Estimates, from a fitted model

For each compound: ML-estimated elastic constant C13 [GPa]; ML-estimated θ_D [K]
TlInO2 = 49.0 245
B2GeMo5 (I4/mcm) = 192 486
KB3 = 17.5 650
Mn3.28Sn0.72 (P6_3/mmc) = 32.5 328
Ru0.392Mn0.588Mg0.01Ca0.01CO3 = 77 460
AlSn3 = 39.2 206
ScCo2Ge2 = 98 411
ZnMoN2 = 120 567
Na0.09Zn0.91O = 93 408
CsBS2 = 11.8 148
nickel(II) hydride (NiH2) (P4_2/mnm) = 119 599